Estimated by a model fitted to DFT

Task: estimate the ML-HSE06 result for B on Si's site next to interstitial Mn in 4H-SiC.
Answer: fixed-charge binding energy (q = 0) 1.87 eV

Q: What does ML-estimated HSE06 give for Ca on Al's site next to interstitial Li in alpha-Al2O3 (remark: shallow levels aren't counted)?
A: The +1/0 thermodynamic level below the CBM is 7.38 eV.